Machine-learning estimates, not calculations

When MnO₂(110) [P4₂/mnm]/Xe(110) [Fm3̄m] is calculated with ML-estimated r2SCAN+rVV10, the ideal work of separation (W_sep) is 0.41 J/m^2.
We ran ML-estimated r2SCAN+rVV10 on TaN(101̄1) [P6̄m2]/Ti₃InN(100) [Pm3̄m] and found that its ideal work of separation (W_sep) is 3.77 J/m^2.
When Ga(010) on ReO3(110) (rhenium trioxide structure) is calculated with ML-estimated r2SCAN+rVV10 (remark: this method has passed no lab check, and failed one on pairs that react), the separation work is 0.97 J/m^2.
We ran ML-estimated r2SCAN+rVV10 on Cu(100) [Fm3̄m]/Y₃TaO₇(110) [C222₁] (remark: this method failed a lab check: work of separation) and found that its ideal work of separation (W_sep) is 1.31 J/m^2.
When P4/mmm CuAu(101) on Pbcn AlTaO4(001) is calculated with ML-estimated r2SCAN+rVV10 (remark: this method failed a lab check: work of separation), the ideal work of separation (W_sep) is 1.04 J/m^2.
We ran ML-estimated r2SCAN+rVV10 on Ti₈C₅(011̄2) [R3̄m]/CoO(100) [Fm3̄m] (remark: this method failed a lab check: work of separation) and found that its ideal work of separation (W_sep) is 3.28 J/m^2.
We ran ML-estimated r2SCAN+rVV10 on Ta(100) [Im3̄m]/Pt₃Ge₂(101) [Pnma] and found that its ideal work of separation (W_sep) is 4.44 J/m^2.
We ran ML-estimated r2SCAN+rVV10 on HfSiS(001) [P4/nmm]/BaTiO₃(100) [P4mm] (remark: this method failed a lab check: work of separation) and found that its ideal work of separation (W_sep) is 0.54 J/m^2.
When ScSe(100) [Fm3̄m]/Li₂Te(111) [Fm3̄m] is calculated with ML-estimated r2SCAN+rVV10 (remark: this method failed a lab check: work of separation), the ideal work of separation (W_sep) is 0.46 J/m^2.
We ran ML-estimated r2SCAN+rVV10 on Pa-3 PtP2(110) on I-42d CuBSe2(101) and found that its ideal work of separation (W_sep) is 1.48 J/m^2.
When P6/mmm YCo5(11-21) on P63/mmc Mg(10-10) is calculated with ML-estimated r2SCAN+rVV10, the ideal work of separation (W_sep) is 2.64 J/m^2.
When GeTe(100) [Fm3̄m]/MgCl₂(0001) [P3̄m1] is calculated with ML-estimated r2SCAN+rVV10, the ideal work of separation (W_sep) is 0.2 J/m^2.
When BaTiO₃(100) [Amm2]/InGaSb₂(001) [P4̄m2] [zincblende (100)] is calculated with ML-estimated r2SCAN+rVV10, the ideal work of separation (W_sep) is 0.77 J/m^2.
We ran ML-estimated r2SCAN+rVV10 on Al(110) [Fm3̄m]/La(100) [Fm3̄m] and found that its ideal work of separation (W_sep) is 2.32 J/m^2.
We ran ML-estimated r2SCAN+rVV10 on Ni(100) [Fm3̄m]/SrGd₂O₄(001) [Pnma] (remark: this method failed a lab check: work of separation) and found that its ideal work of separation (W_sep) is 1.47 J/m^2.
We ran ML-estimated r2SCAN+rVV10 on an Al₃Sc(111)/Zr-terminated Zr₂SnC(0001) (211 MAX structure) stack (remark: this method has passed no lab check, and failed one on pairs that react) and found that its separation work is 3.26 J/m^2.
When R-3m KHoS2(0001) on F-43m AlP(111)A is calculated with ML-estimated r2SCAN+rVV10, the ideal work of separation (W_sep) is 0.34 J/m^2.
When Ta₃B₂(100) [P4/mbm]/Ti₅Si₄(100) [P4₁2₁2] is calculated with ML-estimated r2SCAN+rVV10, the ideal work of separation (W_sep) is 5.15 J/m^2.
When Cu₃Au(111) [Pm3̄m]/BaSi₂O₅(100) [Pnma] is calculated with ML-estimated r2SCAN+rVV10 (remark: this method failed a lab check: work of separation), the ideal work of separation (W_sep) is 0.37 J/m^2.
We ran ML-estimated r2SCAN+rVV10 on Ca₂AsI(101̄4) [R3̄m]/InGaSb₂(100) [P4̄m2] [zincblende (110)] and found that its ideal work of separation (W_sep) is 0.6 J/m^2.
We ran ML-estimated r2SCAN+rVV10 on NbAu₂(112̄0) [P6/mmm]/AlP(100) [F4̄3m] (remark: this method failed a lab check: work of separation) and found that its ideal work of separation (W_sep) is 2.65 J/m^2.
When SrGa₄(103) [I4/mmm]/Li(110) [Im3̄m] is calculated with ML-estimated r2SCAN+rVV10, the ideal work of separation (W_sep) is 1.43 J/m^2.
We ran ML-estimated r2SCAN+rVV10 on NbRh₃(100) [Pm3̄m]/CsF(100) [Fm3̄m] (remark: this method failed a lab check: work of separation) and found that its ideal work of separation (W_sep) is 0.58 J/m^2.
We ran ML-estimated r2SCAN+rVV10 on a CoAl(110)/IrSi(011) (MnP structure) stack (remark: this method has passed no lab check, and failed one on pairs that react) and found that its separation work is 3.43 J/m^2.